# ML estimates for known or invented materials

At the ML-hybrid DFT (HSE06) level, Cs<sub>2</sub>WO<sub>2</sub>Cl<sub>4</sub> (Imm2, no. 44) shows an ion-clamped dielectric constant of 2.75.

According to ML-hybrid DFT (HSE06), Y<sub>3</sub>ScS<sub>6</sub> (R-3, no. 148) has an ion-clamped dielectric constant of 5.30.

At the ML-HSE06, on the structure from r2SCAN+rVV10 level, Ga2Te5 (C2/m) shows a high-frequency dielectric constant (HSE06) of 12.2.

At the ML-DFT (r2SCAN) level, Ba<sub>6</sub>Ta<sub>2</sub>O<sub>11</sub> (P1, no. 1) shows an ion-clamped dielectric constant of 3.89.

According to ML-DFT (r2SCAN), CuMgBeAlS<sub>4</sub> (I-4, no. 82) has an ion-clamped dielectric constant of 5.14.

According to ML-hybrid DFT (HSE06), Ba<sub>2</sub>CaMg<sub>3</sub>As<sub>2</sub>P<sub>2</sub> (P-1, no. 2) has an ion-clamped dielectric constant of 7.57.

At the ML-DFT (r2SCAN) level, TaO2(OH) (P1) shows a r2SCAN electronic dielectric constant of 4.39.

According to ML-r2SCAN and r2SCAN+rVV10, AgCuAl2S4 (I-42m) has an ion-clamped dielectric constant of 5.67.

According to ML-DFT (r2SCAN), SrCaVMoO6 (P21) has a r2SCAN electronic dielectric constant of 9.6.

According to ML-DFT (r2SCAN), Ca<sub>3</sub>As<sub>3</sub>N<sub>7</sub> (P2/c, no. 13) has an ion-clamped dielectric constant of 4.78.

According to ML-r2SCAN and r2SCAN+rVV10, Li<sub>3</sub>Ca<sub>3</sub>GaSb<sub>4</sub> (P6<sub>3</sub>mc, no. 186) has an ion-clamped dielectric constant of 10.0.

At the ML-hybrid DFT (HSE06) level, FeBr3 (P312) shows an ion-clamped dielectric constant of 4.81.

According to ML-hybrid DFT (HSE06), Hg<sub>2</sub>BeTe<sub>3</sub> (Cc, no. 9) has an ion-clamped dielectric constant of 9.8.

According to ML-r2SCAN+U and HSE06, Ba<sub>2</sub>Co<sub>7</sub>WO<sub>14</sub> (Fm-3m, no. 225) has an ion-clamped dielectric constant of 5.10.

According to ML-DFT (r2SCAN), Sr2HfO4 (P42/ncm) has a r2SCAN electronic dielectric constant of 3.75.

At the ML-hybrid DFT (HSE06) level, PuFeTeO<sub>5</sub> (P-1, no. 2) shows an ion-clamped dielectric constant of 4.38.